Al(001) in contact with Na2O(111) (antifluorite structure)
functional: ML-r2SCAN+rVV10
remark: this method failed a lab check
work of interfacial separation per unit area: 0.4 J m-2

CuGeTeO6 (space group No. 147)
functional: ML-r2SCAN
low-frequency dielectric constant: 11